Surrogate-model predictions for possibly hypothetical materials (not calculations)

Crystal, Space group, Functional, Bulk modulus B_0 [GPa]
Mg3V3N2, Ibam, ML-r2SCAN, 106
Ra2Nb5Tl3O19, P-1, ML-r2SCAN, 92
Sc₃Sb₂Te, Immm, ML-PBEsol, 71
Nd₅AsTe₅, C2/m, ML-r2SCAN, 51.6
LuScRh₈B₈, P4̄m2, ML-r2SCAN, 240
UOIBr₂, C2/m, ML-r2SCAN+rVV10, 18.7
Hf₇Si₃Ni₃As₄Ru₂, Amm2, ML-r2SCAN, 174
Li11Ga4N24, P312, ML-r2SCAN+rVV10, 59
LiLaGa₄Si₄, P3̄m1, ML-PBEsol, 66
CrPd3Au2, Cmmm, ML-r2SCAN, 162
Zr₂Re₂OsZn, Cmcm, ML-r2SCAN, 226
Ga₆Au₅, Immm, ML-r2SCAN, 91
Y₁₆Zn₃Ag₉Rh₄, P4mm, ML-r2SCAN, 77
Sr₂Ge₁₂As₇, P6̄, ML-r2SCAN+rVV10, 49.3
α-Zr₂N₂S, -, ML-r2SCAN+rVV10, 173
Ba2RaCu3O6, Pmna, ML-r2SCAN+U, 86
SmRh₂Sn₄, P31m, ML-r2SCAN, 100
Fe₃Mo₃C₂O₁₅, P1̄, ML-r2SCAN, 81
C₁₃H₅Cl₄N₂S, P321, ML-r2SCAN+rVV10, 13.2
Ag2Zn6Al, C2/c, ML-r2SCAN, 91
Na3SrLi2AgCl8, C2/m, ML-r2SCAN, 26.3
CsSc₃S₄, P6₃/mmc, ML-r2SCAN+rVV10, 71
Ni5SiP, P63cm, ML-r2SCAN, 219
Zr₄GaZn, P4/mmm, ML-r2SCAN, 106